Formula & Symmetry & Functional & R2SCAN gap with the coupling [eV] \\
\hline
K$_{2}$MoAs$_{2}$O$_{9}$ & P2$_{1}$/c & ML-r2SCAN + spin-orbit coupling & 3.35 \\
K4Ce2I7BrCl4 & C2/m & ML-r2SCAN + spin-orbit coupling & 0.78 \\
Ba$_{2}$MgTeS$_{2}$ & P1 & ML-r2SCAN + spin-orbit coupling & 2.32 \\
Ba$_{3}$CaTe$_{4}$ & Cmmm & ML-r2SCAN + spin-orbit coupling & 1.66 \\